Machine-learning estimates, not calculations

Fm-3m Rh2P(110) on Pm-3m BaMoO3(100) / ML-estimated r²SCAN+rVV10 / ideal work of separation (W_sep): 2 J/m2
bct In(101)/tetragonal Mo2B(001) interface / ML-estimated r²SCAN+rVV10 / ideal work of separation (W_sep): 2.93 J/m2